# Learned estimates of DFT results (not first-principles results)

- Hf2Sc2Mn3Ru3Au2 (P2/m, No. 10): ML-r²SCAN predicted band gap 0.00 eV
- melt-quenched amorphous 85.1HfO2–14.9Y2O3 (mol%): ML-r²SCAN (remark: a learned potential made the glass) static dielectric constant 19.3